At the ML-DFT (r2SCAN) level, Sb in Cu at 750 K shows a free energy of solute segregation to grain boundaries of -0.71 eV.
At the ML-DFT (r2SCAN) level, rhodium in palladium at 600 K shows a free energy of solute segregation to grain boundaries of -0.11 eV.
At the ML-DFT (r2SCAN) level, zirconium in ruthenium at 800 K shows a free energy of solute segregation to grain boundaries of -0.61 eV.
At the ML-DFT (r2SCAN) level, iron in silver at 450 K shows a free energy of solute segregation to grain boundaries of -0.09 eV.
According to ML-DFT (r2SCAN), mercury in silver at 550 K has a free energy of solute segregation to grain boundaries of -0.14 eV.
At the ML-DFT (r2SCAN) level, Ni in Mo at 600 K shows a free energy of solute segregation to grain boundaries of -1.22 eV.
According to ML-DFT (r2SCAN), La in Ni at 550 K has a free energy of solute segregation to grain boundaries of -2.20 eV.
According to ML-DFT (r2SCAN), technetium in ruthenium at 700 K has a free energy of solute segregation to grain boundaries of -0.09 eV.
At the ML-DFT (r2SCAN) level, lithium in platinum at 600 K shows a free energy of solute segregation to grain boundaries of 0.02 eV.
At the ML-DFT (r2SCAN) level, Be in Rh at 500 K shows a free energy of solute segregation to grain boundaries of -0.60 eV.
At the ML-DFT (r2SCAN) level, tellurium in copper at 900 K shows a free energy of solute segregation to grain boundaries of -0.91 eV.
According to ML-DFT (r2SCAN), P dissolved in Co (hcp) at 400 K has a free energy of solute segregation to grain boundaries of -0.84 eV.